## IrNa₂TeO₆ in P-1, vacancy on the O sublattice (V_{O})
ML-hybrid DFT (HSE06) results
remark: further charges may be stable
(0/+) CTL above the VBM: 0.60 eV

## BaS in Pnma, Hf-for-Ba substitution (Hf_{Ba})
ML-r²SCAN+rVV10 with HSE06 band edges results
remark: further charges may be stable
(0/+) CTL above the VBM: 2.77 eV

## Al₂Ag₂TeS₃ in C2, Te-on-Al antisite defect (Te_{Al})
ML-r²SCAN with HSE06 band edges results
remark: further charges may be stable
(0/+) CTL above the VBM: 1.14 eV

## BaMg3GeN4 in P-1, N vacancy
ML-hybrid DFT (HSE06) results
remark: further charges may be stable
(0/+) CTL above the VBM: 2.93 eV